Output of a DFT surrogate for real and hypothetical materials (not simulated directly):

When a (111) slab of KBa₃Ge₂Ta₂O₁₂ (space group Pn-3m) is calculated with ML-r2SCAN, the surface energy is 0.9 J/m2. When the (100) surface of Pt5Be3 (space group P4/mmm) is calculated with ML-r2SCAN, the surface energy is 2.1 J/m2. When a (001) slab of SrZn₂Ge₂ (space group I4/mmm) is calculated with ML-r2SCAN, the surface energy is 0.8 J/m2. We ran ML-PBEsol on a (11-22) slab of TiV₂CN₂ (space group P6₃/mmc) and found that its surface energy is 2.5 J/m2. When a (100) slab of Au₄Mg₃Sb (space group Pmma) is calculated with ML-r2SCAN+rVV10, the surface energy is 0.8 J/m2. We ran ML-r2SCAN on a (10-17) slab of NiAl₃SiN₅ (space group R3m) and found that its surface energy is 2.1 J/m2. We ran ML-r2SCAN on a (010) slab of Mn₄Au₁₁ (space group P-1) and found that its surface energy is 1.1 J/m2. When a (112) slab of La₅O₂Se₅ (space group C2/m) is calculated with ML-r2SCAN, the surface energy is 0.6 J/m2. We ran ML-r2SCAN on a (101) slab of ZrTa (space group Cmmm) and found that its surface energy is 2.0 J/m2. We ran ML-r2SCAN on a (100) slab of Hf₃Ge₂ (space group P4/mbm) and found that its surface energy is 2.0 J/m2. We ran ML-r2SCAN on a (011) slab of ordered In₃AsTe₀.₅Se₁.₅S₂ (space group P-1) and found that its surface energy is 0.3 J/m2. We ran ML-LDA on a (102) slab of Zr₂Si (dizirconium silicide) (space group Pbcn) and found that its surface energy is 2.2 J/m2. We ran ML-r2SCAN on a (021) slab of YCuSi₃NiW₅ (space group Pmm2) and found that its surface energy is 2.4 J/m2. When a (001) slab of Mg₃TiO₂(BO₃)₂ (space group Fmmm) is calculated with ML-r2SCAN, the surface energy is 0.9 J/m2. When a (001) slab of La₂Ga₂Tl₂O (space group I4/mmm) is calculated with ML-r2SCAN, the surface energy is 0.4 J/m2. When the (001) surface of Mn4Tl3As4 (space group I4/mmm) is calculated with ML-r2SCAN, the surface energy is 0.1 J/m2.